{"formula": "Na3Li3P2", "sg": "P21/m", "xc": "ML-r2SCAN", "mean lattice thermal conductivity with one isotope of each element at 300 K by the Boltzmann equation in r2SCAN [W/(m K)]": 1.5}
{"formula": "Co8Zr3La", "sg": "#156", "xc": "ML-r2SCAN", "formation energy [eV per atom]": -0.1}